## Ni [Fm-3m], Ni migration by the interstitial mechanism, path: the easiest
ML-r2SCAN on a learned potential's paths results
barrier height for migration: 0.1 eV

## Mg solute in Pt at 450 K
ML-r2SCAN results
grain-boundary segregation free energy ΔG_seg: 0.0 eV

## AuLiF4 [C2/c, No. 15], point defect S_F
ML-HSE06 results
remark: further charges may be stable
(0/−1) thermodynamic transition level above the valence band edge: 3.3 eV

## F-43m ZnSe(110) on P63/mmc AgCoO2(0001)
ML-r2SCAN+rVV10 with HSE06 band edges results
valence band offset of ZnSe with respect to AgCoO2: -0.5 eV